compound; space group; system; theory; change in total magnetic moment [μB]
V12Ga3CoAs2; Pnma; neutral arsenic vacancy defect, As-rich; ML-r2SCAN; 0.02
Hf9TiSn2O24; I4/mmm; neutral O vacancy, O-rich; ML-r2SCAN; 0.00